Rb5Na4CaBe3Br17 (space group Cmc2_1, #36) by ML-r2SCAN+rVV10 => G 8.6 GPa
Ca3Sn6Ge3Te8S4 (space group P2_1, #4) by ML-r²SCAN => G 17.9 GPa